Estimates, from a fitted model

# ML-estimated band gap [eV]; ML-estimated enthalpy of formation from the elements [eV per atom]; ML-estimated bulk modulus [GPa]; ML-estimated static permittivity
PtSn2SrNa2S8 is 1.75 -0.97 34.0 12
Ni2TeWO7 is 3.05 -1.56 97 13
Ge0.33Sn0.67Bi6Te10 is 0.20 -0.20 34.9 140
Mg0.05Mn0.95O is 3.86 -2.05 149 20
CoIn2Te4 is 0.88 -0.33 30.6 14
K2SnCr2S6 [P-3, no. 147] is 1.36 -1.00 36.6 11
InBaLiO3 is 3.75 -2.36 93 17
Sm2.4Gd0.6SiS6Cl is 2.77 -1.98 61 15